Sr₅CaSe₆ (C2/m)
functional: ML-r²SCAN
formation energy from the elements: -2.4 eV atom⁻¹